crystal & space group & system & method & remark & result \\
\hline
chalcopyrite CuInTe$_{2}$(110) covered by cubic HfPdSn(110) & - & - & ML-r2SCAN+rVV10 & this method failed a lab check & work of separation 2.02 J/m² \\
Al3Zn on amorphous Al2O3 & - & - & ML-r²SCAN & a learned potential made the glass; this method failed a lab check & effective work function 3.63 eV \\
FeGe$_{2}$IrLa & I$\bar{4}$m2 & - & ML-r²SCAN & - & plasma frequency 1.89 eV \\
CuFeO$_{2}$ (cuprous ferrite) & P6$_{3}$/mmc & neutral vacant Fe site ($\mathrm{Va_{Fe}}$), Fe-rich chemical potentials & ML-r²SCAN & - & formation energy 4.19 eV \\